Machine-learning estimates, not calculations

rhombohedral PdCoO2(0001) on top of anti-Ruddlesden–Popper Ca4Bi2O(001) / ML-predicted r²SCAN+rVV10 (remark: this method failed a lab check: work of separation) / work of separation: 2.67 J/m²
fcc Al(100) on top of β′-TaRu(101) / ML-predicted r²SCAN+rVV10 / work of separation: 3.53 J/m²
monoclinic Bi2O3(010) on top of tetragonal CuGaS2(101) / ML-predicted r²SCAN+rVV10 / work of separation: 0.4 J/m²
hexagonal Ru(10-10) on top of α-Ti2Se(110) / ML-predicted r²SCAN+rVV10 / work of separation: 4.71 J/m²
rhombohedral Ba3Nb2O8(0001) on top of 1:2 ordered perovskite Ba3MgNb2O9(0001) / ML-predicted r²SCAN+rVV10 / work of separation: 1.48 J/m²
cubic LaZn(110) on top of cubic ScN(100) / ML-predicted r²SCAN+rVV10 (remark: this method failed a lab check: work of separation) / work of separation: 1.45 J/m²
tetragonal YB4(001) on top of cubic Mo3Ga(110) / ML-predicted r²SCAN+rVV10 / work of separation: 4.73 J/m²
Ir(001)/B-ended MgB2(10−14) / ML-predicted r²SCAN+rVV10 (remark: this method has passed no lab check, and failed one on pairs that react) / work of separation: 4.21 J/m²
C2/c Cu6Sn5(100) on I-42d SiO2(100) / ML-predicted r²SCAN+rVV10 (remark: this method failed a lab check: work of separation) / work of separation: 1.77 J/m²
tetragonal ZnSiAs2(110) on top of antiperovskite Na3OCl(110) / ML-predicted r²SCAN+rVV10 / work of separation: 0.65 J/m²
hexagonal Hf(0001) on top of tetragonal BaSe3(100) / ML-predicted r²SCAN+rVV10 (remark: this method failed a lab check: work of separation) / work of separation: 3.69 J/m²
trigonal Ti2O(10-10) on top of monoclinic Ta6S(001) / ML-predicted r²SCAN+rVV10 / work of separation: 4.57 J/m²
Sn(100) on BN(0001) (layered boron nitride structure) / ML-predicted r²SCAN+rVV10 (remark: this method failed its lab check) / work of separation: 0.31 J/m²
L12 VIr3(110) on top of tetragonal MgF2(110) / ML-predicted r²SCAN+rVV10 (remark: this method failed a lab check: work of separation) / work of separation: 0.81 J/m²
Pm-3m LaSn3(110) on P4/mmm NbIr(100) / ML-predicted r²SCAN+rVV10 / work of separation: 3.36 J/m²
C2/c Li3TaO4(001) on Ima2 Ba2In2O5(100) / ML-predicted r²SCAN+rVV10 / work of separation: 1.73 J/m²
cubic BaO(100) on top of cubic SrO(100) / ML-predicted r²SCAN+rVV10 / work of separation: 0.55 J/m²
W(110)/Ta3N5(011) / ML-predicted r²SCAN+rVV10 (remark: this method failed its lab check) / work of separation: 2.56 J/m²
tetragonal Rb2HgO2(110) on top of cubic AlP(110) / ML-predicted r²SCAN+rVV10 / work of separation: 0.96 J/m²
Ir(111)/N-ended Ti3AlN(001) / ML-predicted r²SCAN+rVV10 (remark: this method has passed no lab check, and failed one on pairs that react) / work of separation: 4.63 J/m²
P63/mmc ZrNi3(0001) on I4/mmm Sr2TiO4(001) / ML-predicted r²SCAN+rVV10 (remark: this method failed a lab check: work of separation) / work of separation: 1.35 J/m²
L12 VRh3(100) on top of orthorhombic Ta3N5(110) / ML-predicted r²SCAN+rVV10 (remark: this method failed a lab check: work of separation) / work of separation: 3.1 J/m²
hexagonal Re(0001) on top of chalcopyrite AgAlTe2(101) / ML-predicted r²SCAN+rVV10 (remark: this method failed a lab check: work of separation) / work of separation: 2.14 J/m²
CsCl-type TbZn(110) on top of tetragonal Ni3P(110) / ML-predicted r²SCAN+rVV10 / work of separation: 2.9 J/m²
L12 HfIr3(100) on top of tetragonal MgH2(110) / ML-predicted r²SCAN+rVV10 (remark: this method failed a lab check: work of separation) / work of separation: 3.04 J/m²
hexagonal Re(10-10) on top of trigonal Ag2F(10-10) / ML-predicted r²SCAN+rVV10 / work of separation: 2.55 J/m²
Ru(0001)/V2O5(001) / ML-predicted r²SCAN+rVV10 (remark: this method failed a lab check: a work of adhesion's change between two substrates) / work of separation: 1.19 J/m²
cubic Fe(100) on top of hexagonal NdGa2(10-11) / ML-predicted r²SCAN+rVV10 / work of separation: 3.12 J/m²
cubic TmMg(100) on top of cubic RuAl(110) / ML-predicted r²SCAN+rVV10 / work of separation: 3.44 J/m²
fcc Cu(110) on top of hexagonal Ti(0001) / ML-predicted r²SCAN+rVV10 / work of separation: 4.1 J/m²
P-3m1 BaMg2As2(0001) on P42/mnm TiO2(100) / ML-predicted r²SCAN+rVV10 / work of separation: 0.73 J/m²
I41/amd WB(001) on C2/m CuNbO3(110) / ML-predicted r²SCAN+rVV10 (remark: this method failed a lab check: work of separation) / work of separation: 1.53 J/m²